| Crystal | Space group | Method | Remark | Result |
|---|---|---|---|---|
| Ba9Ca3Y4Rh2 | #11 | ML-DFT (r2SCAN) | - | elastic constant (C11) 28 GPa |
| La4PtSbS2 | #10 | ML-r2SCAN+rVV10 | - | resistivity times mean free path 29.6 ×10⁻¹⁶ Ω m² |
| Y2Mg3ZrWO11 | #136 | ML-r2SCAN + SOC | - | valence spin splitting 0.00 meV |
| NaSmO2 | #166 | ML-r2SCAN+rVV10 | - | electron mass (in the ab plane) 0.66 m_e |
| Rb3BeMn2Cl9 | #160 | ML-r2SCAN+U+rVV10 shifted to the HSE06 gap | - | direct absorption at 589 nm 0.0 per μm |
| Tl(0001) on TaN-ended Ta2N(11−21) (ε-Fe2N structure) | - | ML-r2SCAN+rVV10 | this method failed a lab check | work of adhesion (at most twice the metal's surface energy) 0.92 J/m² |
| Ti4ZnAlC2 | #187 | ML-DFT (r2SCAN) | - | elastic constant (C13) 59 GPa |
| Zr3AlCuH4Cl6 | #112 | ML-DFT (r2SCAN) | - | electron Frohlich coupling 1.82 |